Learned estimates of DFT results for possibly hypothetical materials (not first-principles results)

crystal, symmetry, case, method, ionization potential [eV]
Li4Sr3Ti2N6, C2/m, (11-2) surface, ML-r2SCAN, 2.78